Machine-learned estimates follow: all values approximate what the named method would give, and none is a calculation or measurement. Some random noise has been added.

The impurity-modified work of separation for an overlayer of Pt (111) on HfO2 (-111) (baddeleyite type) with 10.3 atoms/nm² of Mg at the buried interface (remark: not checked against measurements), according to ML-r2SCAN, is 1.00 J m-2.
The work of separation (relaxed separated slabs minus the joined interface, per unit area, with the impurity on its preferred side) obtained with ML-r2SCAN for the Ti (0001)/orthorhombic perovskite-type LaScO3 (010) interface with H at an areal density of 8.2 nm^-2 (remark: not checked against measurements) is 2.0 J m-2.
For the relaxed separation work for the Cr (110)/N-ended TaN (11-21) (ε-TaN type) stack with Cl at a dose of 8.6e14 cm^-2 between the layers (remark: this method has passed no lab check, and failed one on pairs that react), the ML-r²SCAN+rVV10 value is 0.5 J m-2.
System: an interface holding S at 0.86 monolayer coverage between Tl (0001) and B-ended aluminium diboride-type TaB2 (0001) (remark: this method has passed no lab check, and failed one on pairs that react); functional: ML-r²SCAN+rVV10; relaxed interfacial work of separation: 0.77 J m-2.
Modelling an interface holding an amount of B equivalent to 3/4 ML between Cu (111) and rock salt-type TiN (001) (remark: not checked against measurements) with ML-r2SCAN, one finds that the interfacial work of separation is 1.60 J m-2.
The ML-r2SCAN prediction for the film-substrate work of separation (including relaxation, with the impurity remaining on the surface where it is more stable) of an interface holding 0.33 ML of B between Ir (111) and β-YF3-type YF3 (111) (remark: not checked against measurements) is about 0.5 J m-2.
If you need the work of separation for rutile-type IrO2 (101) coated with Cu (111), with 6.1 Cl atoms per square nanometre at the boundary (remark: this method has passed no lab check, and failed one on pairs that react), ML-r²SCAN+rVV10 gives about 0.9 J m-2.
We consider a film of W (110) on rhombohedral perovskite-type LaAlO3 (11-20) with 1/2 ML of C at the interface (remark: not checked against measurements), for which the ML-r2SCAN impurity-modified work of separation is 0.9 J m-2.
For reference, the ML-r²SCAN+rVV10 relaxed separation work for Ta (110)/Al2O3 (100) (β-gallia type) with 7.7e14 Cl atoms per square centimetre between film and substrate (remark: this method failed a lab check: a work of adhesion's change between two substrates) is 0.3 J m-2.
